Properties predicted by machine learning for known or invented materials.

With ML-r²SCAN, we obtain for InGaP2 (001) with a Mo3S4 overlayer an interfacial energy of 0.61 J m-2. With ML-r²SCAN, we obtain for AlAs (110) with a ScCo overlayer an interfacial energy of 0.24 J m-2. With ML-r²SCAN, we obtain for Ag3Sb on BP(110) an interfacial energy of 1.69 J m-2. With ML-r²SCAN, we obtain for FeB4 on InAs(001) an interfacial energy of 1.86 J m-2. With ML-r²SCAN, we obtain for Ga2AsP (110) with a PdGa5 overlayer an interfacial energy of 0.64 J m-2. With ML-r²SCAN, we obtain for c-BN (110) with a PdSn4 overlayer an interfacial energy of 3.46 J m-2. With ML-r²SCAN, we obtain for Ge (110) with a CaAl2 overlayer an interfacial energy of 0.11 J m-2. With ML-r²SCAN, we obtain for InP (001) with a CoAl overlayer an interfacial energy of 1.17 J m-2. Calculations on GaN (0001) with a Sc3Si5 overlayer with ML-r²SCAN yield an interfacial energy of -0.23 J m-2. With ML-r²SCAN, we obtain for 4H-SiC (000-1) with a Ni2Ge overlayer an interfacial energy of 1.42 J m-2. Calculations on Cd2SeTe (110) with a ScB2 overlayer with ML-r²SCAN yield an interfacial energy of 0.84 J m-2. Calculations on Si (111) with a HfN overlayer, with Y segregation with ML-r²SCAN yield an interfacial energy of 0.62 J m-2. Calculations on ZnSe (001) with a ScPt3 overlayer with ML-r²SCAN yield an interfacial energy of 0.63 J m-2. With ML-r²SCAN, we obtain for AlN (000-1) with an AuZn overlayer an interfacial energy of 1.49 J m-2. With ML-r²SCAN, we obtain for GaN (000-1) with a TiTe overlayer an interfacial energy of -0.86 J m-2. Calculations on ZnO (10-10) with an AuPb3 overlayer with ML-r²SCAN yield an interfacial energy of 0.83 J m-2.